Surrogate-model predictions for materials that may not exist (not simulated directly):

When a dilute Sb impurity in bcc tungsten is calculated with ML-r²SCAN, the heat of solution from its element is 2.2 eV.